# Estimates from a network trained on simulations (not calculations)

According to ML-r2SCAN, Mn6BP (C2, no. 5) has an ω_p of 1.3 eV.
According to ML-r2SCAN, the Si(100)/Mo3Ge interface, with interfacial Ir has an interfacial energy per unit area (γ_int) of 0.8 J/m2.
According to ML-r2SCAN, Ag4BiSbF6 (C2) has a CBM effective mass of 0.7 m₀.
At the ML-PBEsol level, the (210) surface of Nb6InBi (Pm-3) shows a vacuum work function of 4.1 eV.
At the ML model of a learned potential level, amorphous Si87Ta12Ti1 oxide shows a ρ_mass of 2.8 g cm⁻³.
At the ML-HSE06, on the structure from r2SCAN+U level, BiB(CO3)2 (P-1) shows an electronic dielectric constant of 3.5.
At the ML-r2SCAN+rVV10 level, Fe(110) on C-ended Ti3AlC(001) (antiperovskite structure) (remark: this method failed a lab check) shows an interfacial work of separation of 3.9 J/m2.
At the ML-r2SCAN with HSE06 band edges level, substitutional arsenic on the tellurium site (As_Te) in FeTe2 (Pnnm, no. 58) (remark: further charges may be stable) shows a (0/-) acceptor level above the valence band of 0.1 eV.
At the ML-r2SCAN with HSE06 band edges level, CaGe on 4H-SiC(000-1) (remark: this method failed a lab check) shows a barrier height Φ_Bn of 2.6 eV.
At the ML-r2SCAN level, the (01-11) surface of LaCu(SO4)2 (P-3m1) shows an ionization potential (IP) of 4.9 eV.
According to ML-r2SCAN+rVV10, Ir(111) on MoN-ended MoN(11−20) (δ-MoN structure) (remark: this method failed a lab check) has an interfacial work of separation of 4.2 J/m2.
At the ML-r2SCAN+rVV10 level, amorphous Ga52In23Ge16Sn9 oxide (remark: a learned potential made the glass) shows a formation energy per atom (E_form) of -1.9 eV/atom.
According to ML-HSE06, RbVS3 (I4mm, no. 107) has an estimated electronic band gap of 1.1 eV.
According to ML-HSE06, a CHNaN2(001) slab (P2_12_12_1, no. 19) (from the bulk band edges) has an ionization potential (IP) of 6.1 eV.
At the ML-r2SCAN+rVV10 level, KTaO3(110) [Pm-3m]/Ba2ZnN2(101) [I4/mmm], coincidence cell 3 (remark: this method failed a lab check) shows an interfacial work of separation of 0.7 J/m2.
According to ML-r2SCAN, Ag2InTaS4 (Pmn2_1, no. 31) (temp. 300 K) has an isotope-pure lattice thermal conductivity (LTC) of 0.4 W/m-K.